Surrogate-model predictions

Ba on Si's site next to interstitial O in 4H-SiC (space group P63mc) was studied in ML-predicted HSE06, where its binding energy (positive if they attract) (Ba_Si(-2) + O_i(0) → Ba_Si–O_i(-2)) equals 0.95 eV.
Within surrogate HSE06, the N–Ag complex (N(O)–Ag(Hf)) in monoclinic HfO2 is found to have a binding energy (positive if they attract) (Ag_Hf(0) + N_O(+4) → Ag_Hf–N_O(+4)) of 2.88 eV.
The Fe–C complex (Fe(Al)–C(Al)) in α-Al2O3 was studied in ML-HSE06, where its binding energy (positive if they attract) (C_Al(-3) + Fe_Al(-2) → C_Al–Fe_Al(-5)) equals 0.77 eV.